Surrogate-model predictions

crystal, method, remark, result
Im-3m W(100)/F-43m BP(110) stack, ML-r2SCAN+rVV10, this method failed a lab check: work of separation, work of separation (WoS) 4.13 J/m2
Pm-3m TiTc(100) on Fm-3m Pt(111), ML-r2SCAN+rVV10, -, work of separation (WoS) 5.3 J/m2
I4_1/a SrMoO4(001)/Pnma NdScO3(100) stack, ML-r2SCAN+rVV10, -, work of separation (WoS) 1.27 J/m2
Pm-3m Ni3Ge(111)/Fm-3m Co2MnSn(111) stack, ML-r2SCAN+rVV10, -, work of separation (WoS) 3.93 J/m2
P6/mmm ThNi2(0001)/R-3m NaScO2(0001) stack, ML-r2SCAN+rVV10, this method failed a lab check: work of separation, work of separation (WoS) 0.67 J/m2
Imm2 SrSi6N8(100)/I-42d CuInS2(101) stack, ML-r2SCAN+rVV10, -, work of separation (WoS) 1.52 J/m2
P-4m2 AlInP2(100) [zincblende (110)] on F-43m YNiBi(110), ML-r2SCAN+rVV10, -, work of separation (WoS) 1.39 J/m2
Pm-3m HoHg(100)/Pnma TiSi(001) stack, ML-r2SCAN+rVV10, -, work of separation (WoS) 2.73 J/m2
P6/mmm HfB2(0001)/R-3m CuAlO2(11-20) stack, ML-r2SCAN+rVV10, this method failed a lab check: work of separation, work of separation (WoS) 2.42 J/m2
F-43m InSb(100)/P4_2/ncm AuBr(001) stack, ML-r2SCAN+rVV10, -, work of separation (WoS) 0.24 J/m2
I4/mcm Ir3Si(001) on I4/mmm Gd2BiO2(101), ML-r2SCAN+rVV10, -, work of separation (WoS) 2.44 J/m2
Fm-3m ZrO2(110) on Cmcm InI(010), ML-r2SCAN+rVV10, -, work of separation (WoS) 0.66 J/m2
Fe(110)/ReO3(110) interface, ML-r2SCAN+rVV10, "this method has passed no lab check, and failed one on pairs that react", interfacial cleavage energy 1.5 J/m2
Os(0001)/LiTaO3(10−10) interface, ML-r2SCAN+rVV10, this method failed a lab check: a work of adhesion's change between two substrates, interfacial cleavage energy 1.41 J/m2
Fd-3m LaRu2(100)/Pm-3n Mo3Ge(100) stack, ML-r2SCAN+rVV10, -, work of separation (WoS) 4.3 J/m2
P-31c Ti3O(0001)/Fm-3m PtSn2(111) stack, ML-r2SCAN+rVV10, -, work of separation (WoS) 2.77 J/m2
P6_3/mmc Os(10-10)/Fm-3m Mg2Ge(110) stack, ML-r2SCAN+rVV10, this method failed a lab check: work of separation, work of separation (WoS) 3.25 J/m2
F-43m ThNiSn(100)/P4mm BaTiO3(100) stack, ML-r2SCAN+rVV10, -, work of separation (WoS) 1.78 J/m2
P6/mmm HfB2(10-11)/Fm-3m HoAs(100) stack, ML-r2SCAN+rVV10, -, work of separation (WoS) 1.76 J/m2
Fm-3m NiSi2(111)/Cmcm FeAl6(001) stack, ML-r2SCAN+rVV10, -, work of separation (WoS) 2.65 J/m2
P4/mbm Mo3B2(201)/I4/mmm SrGa4(101) stack, ML-r2SCAN+rVV10, -, work of separation (WoS) 2.84 J/m2
Fm-3m Au(100) on Pm-3m Ti3AlC(110), ML-r2SCAN+rVV10, -, work of separation (WoS) 4.35 J/m2
Im-3m Na(100) on Fm-3m Ni(110), ML-r2SCAN+rVV10, -, work of separation (WoS) 1.55 J/m2
Pd(001) on TaSi2(11−21) (C40 structure), ML-r2SCAN+rVV10, "this method has passed no lab check, and failed one on pairs that react", interfacial cleavage energy 4.41 J/m2
P-3m1 Co2AlSi2(01-11)/I4/mmm Pt2Si(100) stack, ML-r2SCAN+rVV10, -, work of separation (WoS) 3.09 J/m2
Fm-3m PaAs(100)/P-3m1 CaMg2Bi2(0001) stack, ML-r2SCAN+rVV10, this method failed a lab check: work of separation, work of separation (WoS) 1.08 J/m2
Pm-3m CsPbF3(110)/I-42d ZnCN2(110) stack, ML-r2SCAN+rVV10, -, work of separation (WoS) 0.56 J/m2
Pnma Ni2Ge(101)/P4_2/mnm Ti2N(111) stack, ML-r2SCAN+rVV10, -, work of separation (WoS) 3.71 J/m2
Fd-3m ZrW2(110)/Pm-3m ZrIr3(100) stack, ML-r2SCAN+rVV10, -, work of separation (WoS) 6.18 J/m2
Pm-3m BaMoO3(110)/P6_3/mmc SrIn2P2(10-10) stack, ML-r2SCAN+rVV10, this method failed a lab check: work of separation, work of separation (WoS) 0.84 J/m2
Imm2 Cu2GeTe3(101) on Pnnm InS(101), ML-r2SCAN+rVV10, this method failed a lab check: work of separation, work of separation (WoS) 0.65 J/m2
R32 Ni3Se2(01-12)/Fm-3m TiN(100) stack, ML-r2SCAN+rVV10, -, work of separation (WoS) 0.78 J/m2